Estimated by a model fitted to DFT

## SrAg5 (0001)/calcium orthostannate (010) interface
ML-estimated r²SCAN+rVV10 results
remark: this method failed a lab check: work of separation
ideal work of separation (W_sep): 1.8 J/m2

## Pm-3n V3Ge(110) on P213 RhSi(110)
ML-estimated r²SCAN+rVV10 results
ideal work of separation (W_sep): 5.1 J/m2

## niobium (110) bonded to lithium metasilicate (100) (lithium metasilicate type)
ML-estimated r²SCAN+rVV10 results
remark: this method failed a lab check: a work of adhesion's change between two substrates
separation work: 0.7 J/m2

## beryllium (0001)/cobalt digermanide (111) interface
ML-estimated r²SCAN+rVV10 results
ideal work of separation (W_sep): 2.4 J/m2

## vanadium aluminum carbide (10-10)/neodymium monoselenide (100) interface
ML-estimated r²SCAN+rVV10 results
ideal work of separation (W_sep): 1.4 J/m2

## beryllium selenide (110)/lithium triborate (100) interface
ML-estimated r²SCAN+rVV10 results
ideal work of separation (W_sep): 1 J/m2

## triiron aluminide (100)/vanadium diboride (10-12) interface
ML-estimated r²SCAN+rVV10 results
ideal work of separation (W_sep): 5.2 J/m2

## ScRh3 (111)/aluminum (100) interface
ML-estimated r²SCAN+rVV10 results
ideal work of separation (W_sep): 4.3 J/m2

## Pm-3m ScPt3(100) on P63/mmc Zr(10-11)
ML-estimated r²SCAN+rVV10 results
ideal work of separation (W_sep): 5.4 J/m2

## platinum diarsenide (110)/orthorhombic strontium zirconate (001) interface
ML-estimated r²SCAN+rVV10 results
ideal work of separation (W_sep): 1.2 J/m2

## I4/mmm SnF4(001) on F-43m SiGe(110)
ML-estimated r²SCAN+rVV10 results
ideal work of separation (W_sep): 1.4 J/m2

## P4/mmm NbIr(110) on Pnma TiB(210)
ML-estimated r²SCAN+rVV10 results
ideal work of separation (W_sep): 5 J/m2

## Fm-3m PbSe(100) on Fm-3m KI(100)
ML-estimated r²SCAN+rVV10 results
ideal work of separation (W_sep): 0.2 J/m2

## magnesium hydride (101)/strontium sulfide (100) interface
ML-estimated r²SCAN+rVV10 results
ideal work of separation (W_sep): 0.7 J/m2

## I4/mcm Fe2B(001) on Aea2 Si2CN4(100)
ML-estimated r²SCAN+rVV10 results
remark: this method failed a lab check: work of separation
ideal work of separation (W_sep): 1.8 J/m2

## HgCdO2 (100)/magnesium chloride (0001) interface
ML-estimated r²SCAN+rVV10 results
ideal work of separation (W_sep): 0.3 J/m2

## ScRh3 (100)/vanadium aluminum carbide (10-10) interface
ML-estimated r²SCAN+rVV10 results
ideal work of separation (W_sep): 3.8 J/m2

## Cu3Al (100)/tetragonal germanium dioxide (101) interface
ML-estimated r²SCAN+rVV10 results
remark: this method failed a lab check: work of separation
ideal work of separation (W_sep): 1.9 J/m2

## LaZn5 (11-21)/tetragonal molybdenum dioxide (001) interface
ML-estimated r²SCAN+rVV10 results
ideal work of separation (W_sep): 2 J/m2

## V3Sb (110)/iridium (110) interface
ML-estimated r²SCAN+rVV10 results
ideal work of separation (W_sep): 7.5 J/m2

## digallium pentatelluride (100)/RbDyS2 (0001) interface
ML-estimated r²SCAN+rVV10 results
ideal work of separation (W_sep): 0.3 J/m2

## AlGaN2 (010) [wurtzite (10-10)]/gadolinium vanadate (110) interface
ML-estimated r²SCAN+rVV10 results
ideal work of separation (W_sep): 1 J/m2

## beryllium (0001)/SiGe (110) interface
ML-estimated r²SCAN+rVV10 results
remark: this method failed a lab check: work of separation
ideal work of separation (W_sep): 2.1 J/m2

## HoTl (100)/bcc tungsten (110) interface
ML-estimated r²SCAN+rVV10 results
ideal work of separation (W_sep): 3.5 J/m2

## vanadium diboride (10-12)/Ba2ZnN2 (001) interface
ML-estimated r²SCAN+rVV10 results
remark: this method failed a lab check: work of separation
ideal work of separation (W_sep): 1.8 J/m2

## HgIn (10-14)/cesium bromide (110) interface
ML-estimated r²SCAN+rVV10 results
remark: this method failed a lab check: work of separation
ideal work of separation (W_sep): 0.3 J/m2

## cobalt(II,III) oxide (110)/lanthanum scandate (001) interface
ML-estimated r²SCAN+rVV10 results
ideal work of separation (W_sep): 2.6 J/m2

## AuSn (10-10)/La2Pd2O5 (100) interface
ML-estimated r²SCAN+rVV10 results
remark: this method failed a lab check: work of separation
ideal work of separation (W_sep): 1 J/m2

## Fe(110) on KMgF3(110) (cubic perovskite structure)
ML-estimated r²SCAN+rVV10 results
remark: this method failed a lab check: a work of adhesion's change between two substrates
separation work: 0.7 J/m2

## Fd-3m ScNi2(110) on Pm-3m RbGeI3(110)
ML-estimated r²SCAN+rVV10 results
remark: this method failed a lab check: work of separation
ideal work of separation (W_sep): 1.8 J/m2

## copper dialuminide (110)/Bi4Se3 (0001) interface
ML-estimated r²SCAN+rVV10 results
ideal work of separation (W_sep): 0.7 J/m2

## ruthenium aluminide (110)/SrMg2As2 (10-11) interface
ML-estimated r²SCAN+rVV10 results
remark: this method failed a lab check: work of separation
ideal work of separation (W_sep): 1.5 J/m2